Estimates for ideal, clean interfaces

surrogate r²SCAN+rVV10 predicts that Pm3̄m BaNbO₃(111) on top of P6₃/mmc nickel antimonide (101̄0) has a work of separation of 1.94 J/m².

surrogate r²SCAN+rVV10 predicts that Pnma CaSnO3(001) on Fm-3m PbTe(110) has a work of separation of 0.6 J/m².

surrogate r²SCAN+rVV10 gives P63/mmc Ti3Al(10-10) on Pnma PtSi(100) a work of separation of 3.97 J/m².

surrogate r²SCAN+rVV10 gives R-3m Bi(01-12) on Cmcm NiB(010) a work of separation of 1.42 J/m².

surrogate r²SCAN+rVV10 predicts that Imm2 Cu2SnTe3(101) on Fm-3m Ni(100) has a work of separation of 2.43 J/m².

surrogate r²SCAN+rVV10 gives F4̄3m zinc selenide (110) on top of P3̄m1 Ba₅Ta₄O₁₅(0001) a work of separation of 0.34 J/m².

surrogate r²SCAN+rVV10 gives P4/mbm YB4(001) on Cmcm CaSO4(010) (remark: this method failed a lab check: work of separation) a work of separation of 1.25 J/m².

surrogate r²SCAN+rVV10 predicts that calcium(001) deposited on yttrium orthovanadate (110) (remark: this method failed a lab check: a work of adhesion's change between two substrates) has a work of separation of 1.33 J/m².

surrogate r²SCAN+rVV10 predicts that Fm3̄m silver chloride (100) on top of F4̄3m beryllium telluride (110) has a work of separation of 0.76 J/m².

surrogate r²SCAN+rVV10 gives Pm3̄m CuAu₃(110) on top of Pm3̄n trivanadium silicide (100) a work of separation of 3.59 J/m².

surrogate r²SCAN+rVV10 predicts that P6₃/mmc nickel arsenide (101̄0) on top of Cmcm strontium pyrotantalate (010) (remark: this method failed a lab check: work of separation) has a work of separation of 0.34 J/m².

surrogate r²SCAN+rVV10 gives P63/mcm Zr5Si3(10-10) on Pnma PrScO3(001) (remark: this method failed a lab check: work of separation) a work of separation of 2.44 J/m².

surrogate r²SCAN+rVV10 predicts that AgMg(110) deposited on dititanium nitride (101) (remark: this method has passed no lab check, and failed one on pairs that react) has a work of separation of 2.21 J/m².

surrogate r²SCAN+rVV10 predicts that P6₂22 tantalum digermanide (0001) on top of I4₁/amd tin(101) has a work of separation of 1.76 J/m².

surrogate r²SCAN+rVV10 gives P6̄m2 tantalum nitride (112̄0) on top of R3̄m RbTmO₂(0001) (remark: this method failed a lab check: work of separation) a work of separation of 0.4 J/m².

surrogate r²SCAN+rVV10 gives Pm3̄m ThRh₃(100) on top of P6/mmm LaZn₅(101̄0) a work of separation of 4.52 J/m².